Approximate values from a learned model for possibly hypothetical materials (not calculations).

We ran ML-r2SCAN on RuGa in Pnma and found that its logarithmic derivative of the magnetic moment with respect to volume is 3.72.